Within ML-r²SCAN+rVV10, CdKCsCl4 (P2_1/m) is found to have an effective mass of a hole (m*h) of 1.82 m_0.